formula & functional & remark & estimated Tauc gap [eV] \\
\hline
61ZnO–18SiO$_{2}$–17WO$_{3}$–4GeO$_{2}$ glass (mol%) & ML-r²SCAN with HSE06's shift & a learned potential made the glass; this method failed a lab check & 4.1 \\
Si$_{0.7}$Y$_{0.3}$O$_{1.168}$N$_{0.454}$ glass & ML-r²SCAN with HSE06's shift & a learned potential made the glass; this method failed a lab check & 5.0 \\
48P$_{2}$O$_{5}$–39Ga$_{2}$O$_{3}$–13In$_{2}$O$_{3}$ glass (mol%) & ML-r²SCAN with HSE06's shift & a learned potential made the glass; this method failed a lab check & 4.9 \\
85Ta$_{2}$O$_{5}$–15B$_{2}$O$_{3}$ glass (mol%) & ML-r²SCAN with HSE06's shift & a learned potential made the glass; this method failed a lab check & 4.7 \\
amorphous Ta86Al14 oxide & ML-r²SCAN with HSE06's shift & a learned potential made the glass; this method failed a lab check & 4.7 \\
amorphous Ge40In20Te30Se10 & ML-r²SCAN with HSE06's shift & a learned potential made the glass; this method failed a lab check & 0.3 \\
71HfO$_{2}$–16.8Al$_{2}$O$_{3}$–12.3Ta$_{2}$O$_{5}$ glass (mol%) & ML-r²SCAN with HSE06's shift & a learned potential made the glass; this method failed a lab check & 5.0 \\
37SrO–34TeO$_{2}$–20ZrO$_{2}$–9SiO$_{2}$ glass (mol%) & ML-r²SCAN with HSE06's shift & a learned potential made the glass; this method failed a lab check & 4.1 \\
Ge$_{14}$Sb$_{13}$Se$_{73}$ glass & ML-r²SCAN with HSE06's shift & a learned potential made the glass; this method failed a lab check & 1.6 \\
Te$_{24}$Se$_{76}$ glass & ML-r²SCAN with HSE06's shift & a learned potential made the glass; this method failed a lab check & 1.0 \\
Zr$_{21}$S$_{69}$Se$_{10}$ glass & ML-r²SCAN with HSE06's shift & a learned potential made the glass; this method failed a lab check & 2.0 \\
Ge$_{39}$Te$_{39}$Se$_{18}$S$_{4}$ glass & ML-r²SCAN with HSE06's shift & a learned potential made the glass; this method failed a lab check & 0.6 \\
Sb$_{46}$Ge$_{42}$Ga$_{12}$ glass & ML-r²SCAN with HSE06's shift & a learned potential made the glass; this method failed a lab check & 0.3 \\
51.5In$_{2}$O$_{3}$–33.3SiO$_{2}$–15.2ZrO$_{2}$ glass (mol%) & ML-r²SCAN with HSE06's shift & a learned potential made the glass; this method failed a lab check & 3.1 \\
amorphous Zn56Si20W14Ga10 oxide & ML-r²SCAN with HSE06's shift & a learned potential made the glass; this method failed a lab check & 4.1 \\
amorphous In65Ca24P11 oxide & ML-r²SCAN with HSE06's shift & a learned potential made the glass; this method failed a lab check & 2.8 \\
amorphous Al65Zr35 oxide & ML-r²SCAN with HSE06's shift & a learned potential made the glass; this method failed a lab check & 5.5 \\
Ga$_{0.67}$Lu$_{0.27}$Si$_{0.06}$O$_{0.657}$N$_{0.582}$ glass & ML-r²SCAN with HSE06's shift & a learned potential made the glass; this method failed a lab check & 3.1 \\
30.7Bi$_{2}$O$_{3}$–40.5ZrO$_{2}$–28.8TeO$_{2}$ glass (mol%) & ML-r²SCAN with HSE06's shift & a learned potential made the glass; this method failed a lab check & 3.6 \\
68.1Al$_{2}$O$_{3}$–31.9CaO glass (mol%) & ML-r²SCAN with HSE06's shift & a learned potential made the glass; this method failed a lab check & 5.5 \\
81.1ZrO$_{2}$–11.1Al$_{2}$O$_{3}$–7.8GeO$_{2}$ glass (mol%) & ML-r²SCAN with HSE06's shift & a learned potential made the glass; this method failed a lab check & 5.2 \\
Si$_{45}$Ge$_{22}$S$_{22}$Se$_{11}$ glass & ML-r²SCAN with HSE06's shift & a learned potential made the glass; this method failed a lab check & 1.3 \\
67.5SiO$_{2}$–32.5La$_{2}$O$_{3}$ glass (mol%) & ML-r²SCAN with HSE06's shift & a learned potential made the glass; this method failed a lab check & 6.3 \\
Hf$_{0.77}$Al$_{0.23}$O$_{1.466}$N$_{0.279}$ glass & ML-r²SCAN with HSE06's shift & a learned potential made the glass; this method failed a lab check & 4.2 \\
As$_{40}$In$_{16}$Ge$_{16}$La$_{28}$ glass & ML-r²SCAN with HSE06's shift & a learned potential made the glass; this method failed a lab check & 1.4 \\
54TiO$_{2}$–32MgO–14GeO$_{2}$ glass (mol%) & ML-r²SCAN with HSE06's shift & a learned potential made the glass; this method failed a lab check & 4.3 \\
amorphous Ni34Y32Te24Hf10 oxide & ML-r²SCAN with HSE06's shift & a learned potential made the glass; this method failed a lab check & 4.0 \\
amorphous Ge24In18Se31S27 & ML-r²SCAN with HSE06's shift & a learned potential made the glass; this method failed a lab check & 1.3 \\
Si$_{10}$S$_{59}$Ta$_{31}$ glass & ML-r²SCAN with HSE06's shift & a learned potential made the glass; this method failed a lab check & 2.3 \\
Si$_{12}$Ge$_{16}$Sb$_{12}$Te$_{60}$ glass & ML-r²SCAN with HSE06's shift & a learned potential made the glass; this method failed a lab check & 0.7 \\
66ZrO$_{2}$–34ZnO glass (mol%) & ML-r²SCAN with HSE06's shift & a learned potential made the glass; this method failed a lab check & 5.0 \\
As$_{10}$Ge$_{26}$P$_{64}$ glass & ML-r²SCAN with HSE06's shift & a learned potential made the glass; this method failed a lab check & 1.2 \\